Estimates for ideal, clean interfaces

Compound & Functional & W$_{sep}$ [J m-2] \\
\hline
R-3c Ni3C(01-12) on P-6m2 MoP(10-10) & ML-r2SCAN+rVV10 & 3.93 \\
SrSn(010)/Ti$_2$GaC(0001) interface & ML-r2SCAN+rVV10 & 1.81 \\
PtSe$_2$(0001)/Be(0001) interface & ML-r2SCAN+rVV10 & 0.49 \\
FeNi$_3$(111)/Pt$_2$B(10-10) interface & ML-r2SCAN+rVV10 & 3.99 \\